1. LiHfTaCu3Ir2 [#123]: ML-r2SCAN meta-GGA lowest Drude plasma frequency 3.7 eV
2. Sr5HZn2 [#44]: ML-r2SCAN meta-GGA lowest Drude plasma frequency 1.8 eV
3. K2Sc2Zn4Ag3Sb7 [#121]: ML-r2SCAN+rVV10 lowest Drude plasma frequency 0.6 eV
4. Hf3TaZn2 [#123]: ML-r2SCAN meta-GGA lowest Drude plasma frequency 2.0 eV
5. CaNi3Sb2 [P6422]: ML-r2SCAN meta-GGA lowest Drude plasma frequency 2.2 eV
6. MnTeSe [#12]: ML-r2SCAN+rVV10 lowest Drude plasma frequency 2.5 eV
7. Zr8Mg [#139]: ML-r2SCAN meta-GGA lowest Drude plasma frequency 2.6 eV
8. Y5AgZn2 [#140]: ML-r2SCAN meta-GGA lowest Drude plasma frequency 1.8 eV
9. La3MgBi [#63]: ML-r2SCAN meta-GGA lowest Drude plasma frequency 1.6 eV
10. CaCu2In [#194]: ML-r2SCAN meta-GGA lowest Drude plasma frequency 4.1 eV
11. Hf2Fe4Mo3Ir2 [#143]: ML-r2SCAN meta-GGA lowest Drude plasma frequency 2.1 eV
12. Sc3NiO [Pmmm]: ML-r2SCAN meta-GGA lowest Drude plasma frequency 2.0 eV
13. Au8Ga [#139]: ML-r2SCAN meta-GGA lowest Drude plasma frequency 7.0 eV
14. KZn4In2Sb3Pd2 [#148]: ML-r2SCAN meta-GGA lowest Drude plasma frequency 1.5 eV
15. Fe4CoAl5 [I422]: ML-r2SCAN meta-GGA lowest Drude plasma frequency 1.7 eV
16. CaPtZn2Si [#44]: ML-r2SCAN meta-GGA lowest Drude plasma frequency 5.4 eV
17. Hf3Ti2Al3 [#193]: ML-r2SCAN meta-GGA lowest Drude plasma frequency 1.9 eV
18. Ca2GeRuO4 [#38]: ML-r2SCAN meta-GGA lowest Drude plasma frequency 0.2 eV
19. Ba5Sr3La3Pt11 [#139]: ML-r2SCAN meta-GGA lowest Drude plasma frequency 2.2 eV
20. YTi3Co2Si5Pt4 [#11]: ML-r2SCAN meta-GGA lowest Drude plasma frequency 1.3 eV
21. BaNi2As2 [#139]: ML-r2SCAN meta-GGA lowest Drude plasma frequency 2.9 eV
22. Cu2GaTe2Se [Cc]: ML-r2SCAN meta-GGA lowest Drude plasma frequency 2.6 eV
23. Sr3Zn7F4 [#12]: ML-r2SCAN meta-GGA lowest Drude plasma frequency 1.7 eV
24. In8Ga6Sn [#148]: ML-r2SCAN meta-GGA lowest Drude plasma frequency 5.5 eV